{"formula": "AlZr3Si2Se2S", "sg": "Pmmn", "xc": "ML-DFT-r2SCAN", "bulk elastic modulus [GPa]": 117}
{"formula": "Bi2Ba2S7", "sg": "P3121, trigonal", "xc": "ML-DFT-r2SCAN", "bulk elastic modulus [GPa]": 33.0}
{"formula": "GaSH", "sg": "R3m, rhombohedral", "xc": "ML-r2SCAN+rVV10", "bulk elastic modulus [GPa]": 29.5}
{"formula": "AuSc4Mn3", "sg": "P63/mmc", "xc": "ML-DFT-r2SCAN", "bulk elastic modulus [GPa]": 70}
{"formula": "Sc2Co5GeB2", "sg": "P4/mbm", "xc": "ML-DFT-r2SCAN", "bulk elastic modulus [GPa]": 195}
{"formula": "NbCrAlO7", "sg": "Pnma, orthorhombic", "xc": "ML-DFT-r2SCAN", "bulk elastic modulus [GPa]": 76}
{"formula": "Ga3Ni4Mn", "sg": "R-3m, rhombohedral", "xc": "ML-DFT-r2SCAN", "bulk elastic modulus [GPa]": 170}
{"formula": "Cs3Sr2", "sg": "C2/m", "xc": "ML-DFT-PBEsol", "bulk elastic modulus [GPa]": 8.0}
{"formula": "Sc5Si3N", "sg": "P63/mcm, hexagonal", "xc": "ML-DFT-r2SCAN", "bulk elastic modulus [GPa]": 106}
{"formula": "PtCuTiW", "sg": "I41md, tetragonal", "xc": "ML-DFT-r2SCAN", "bulk elastic modulus [GPa]": 227}
{"formula": "KGe2V3O9", "sg": "P63/mmc", "xc": "ML-r2SCAN+U+rVV10", "bulk elastic modulus [GPa]": 101}
{"formula": "Pt2LaS2", "sg": "P21/m, monoclinic", "xc": "ML-DFT-r2SCAN", "bulk elastic modulus [GPa]": 110}